Surrogate-model predictions

Task: estimate the estimated r²SCAN+rVV10 result for a Zr (0001)/MgMoN₂ (0001) junction (remark: this method failed a lab check: work of separation).
Answer: W_sep 2.2 J m⁻²

Q: What does estimated r²SCAN+rVV10 give for P4/nmm HfSiS(001) on P63/mmc V2GaC(0001)?
A: The W_sep is 2.9 J m⁻².

Q: What does estimated r²SCAN+rVV10 give for a Co₂B (211)/ScB₂ (11-20) junction?
A: The W_sep is 4.1 J m⁻².

Task: estimate the estimated r²SCAN+rVV10 result for a TiRu (100)/AgAlSe₂ (101) junction (remark: this method failed a lab check: work of separation).
Answer: W_sep 2.5 J m⁻²